{"formula": "NbAg2SbO6", "sg": "R3, No. 146", "xc": "ML-DFT-HSE06", "electronic part of the relative permittivity (εel)": 4.51}
{"formula": "Na2GeSiS4", "sg": "Pmn21, No. 31", "xc": "ML-DFT-r2SCAN", "optical dielectric constant calculated with r2SCAN": 4.95}
{"formula": "Ge2SiSe6", "sg": "Ibam, No. 72", "xc": "ML-DFT-r2SCAN", "optical dielectric constant calculated with r2SCAN": 6.25}
{"formula": "ULu2O6", "sg": "P321, No. 150", "xc": "ML-DFT-r2SCAN", "optical dielectric constant calculated with r2SCAN": 4.73}
{"formula": "AgLaSrSe3", "sg": "Cmcm, No. 63", "xc": "ML-r²SCAN and r²SCAN+rVV10", "electronic part of the relative permittivity (εel)": 6.53}
{"formula": "rubidium perrhenate", "sg": "R3, No. 146", "xc": "ML-PBE0", "electronic part of the relative permittivity (εel)": 2.25}
{"formula": "Sb3Au3Se2S4", "sg": "R-3m, No. 166", "xc": "ML-DFT-r2SCAN", "optical dielectric constant calculated with r2SCAN": 10.9}
{"formula": "Na2SrBi3H", "sg": "P212121, No. 19", "xc": "ML-DFT-r2SCAN", "electronic part of the relative permittivity (εel)": 13.2}
{"formula": "Sm2Zr2O7", "sg": "Fd-3m", "xc": "ML-DFT-PBEsol", "electronic part of the relative permittivity (εel)": 4.89}
{"formula": "ordered MgSe0.5S0.5", "sg": "I-42d, No. 122", "xc": "ML-DFT-r2SCAN", "optical dielectric constant calculated with r2SCAN": 4.02}
{"formula": "potassium thiogallate", "sg": "C2/c, No. 15", "xc": "ML-r²SCAN and r²SCAN+rVV10", "electronic part of the relative permittivity (εel)": 3.93}
{"formula": "K2Y2USe6", "sg": "C2/m", "xc": "ML-DFT-r2SCAN", "optical dielectric constant calculated with r2SCAN": 4.97}